Surrogate-model predictions for materials that may not exist (not simulated directly).

When ZrPtAl6 [P4/mmm] is calculated with ML-DFT (r2SCAN), the absorption of a small sphere in water (400 to 700 nm) is 11.7 μm²/μm³. We ran ML-r2SCAN shifted to the HSE06 gap on YTa(AsO4)2(SO4) [R3m] and found that its Abbe number is 39.1.